# A fitted model's guesses for known or invented materials

compound & symmetry & method & interband ε2 (2 eV) \\
\hline
triclinic Ca3Cu2Ir2 & P-1, no. 2 & ML-r2SCAN & 15 \\
monoclinic CuSr & P21/m, no. 11 & ML-r2SCAN & 9 \\
La2Ge2Bi & Cmmm & ML-r2SCAN+rVV10 & 17 \\
cubic Co4ZnHf & F-43m, no. 216 & ML-r2SCAN & 22 \\
ZnPdAl & Pbcm & ML-r2SCAN & 16 \\
tetragonal Ga2AuPd9 & P4/mmm, no. 123 & ML-r2SCAN & 19 \\
cubic Mg2GaSb3Te2Pd2 & P-43m, no. 215 & ML-r2SCAN & 10 \\
orthorhombic Zn7Cu5Mg & Imm2, no. 44 & ML-r2SCAN & 19 \\
LaTlBi2 & P4/mmm & ML-r2SCAN+rVV10 & 17 \\
tetragonal BiAu4Sr2Sb3 & P-4m2, no. 115 & ML-r2SCAN+rVV10 & 17 \\
tetragonal CuGa2InY2Nd3 & P-42m, no. 111 & ML-r2SCAN & 18 \\
orthorhombic Ir3CuIn6 & Fddd, no. 70 & ML-r2SCAN & 13 \\
hexagonal GaIrLi & P-6m2, no. 187 & ML-r2SCAN & 18 \\
tetragonal ZnRu4Y2Ge3 & P-4m2, no. 115 & ML-r2SCAN & 20 \\
hexagonal BaCaSbPt2 & P63/mmc, no. 194 & ML-r2SCAN & 11 \\
rhombohedral Pd2Bi3Sn9Mg28Ca2 & R32, no. 155 & ML-r2SCAN & 31 \\
tetragonal Ni9Mn3Zr4O4 & P4/mmm, no. 123 & ML-r2SCAN & 20 \\
tetragonal Sc7TeS7 & I4mm, no. 107 & ML-r2SCAN & 1.8 \\
hexagonal AuZr4C2Si & P-6m2, no. 187 & ML-r2SCAN & 14 \\
rhombohedral Mn4C3Te & R-3m, no. 166 & ML-r2SCAN & 18 \\
rhombohedral Ga12InZn6 & R-3m, no. 166 & ML-r2SCAN & 26 \\
Mg7Zr9TaAl7Zn7 & Cm & ML-r2SCAN & 23 \\
orthorhombic SnNi2Ba2P2 & Pmmm, no. 47 & ML-r2SCAN & 9 \\
tetragonal SiNb9 & P4/mmm, no. 123 & ML-r2SCAN & 22 \\
Sn6IrAg5 & P63/mcm & ML-r2SCAN & 21 \\
monoclinic Zn2Si3Sn2 & C2/m, no. 12 & ML-r2SCAN & 25 \\
tetragonal Au4Pd2La & I4/mmm, no. 139 & ML-r2SCAN & 15 \\
rhombohedral Rh8Pd3Ir2MnY6 & R3m, no. 160 & ML-r2SCAN & 24 \\
tetragonal InRh12Sc3 & P4/mmm, no. 123 & ML-r2SCAN & 23 \\
monoclinic CrPtTe4 & P2/m, no. 10 & ML-r2SCAN & 18 \\
tetragonal SnIn2V & P4mm, no. 99 & ML-r2SCAN & 34 \\
monoclinic CuAu4Se5 & C2/m, no. 12 & ML-r2SCAN & 11 \\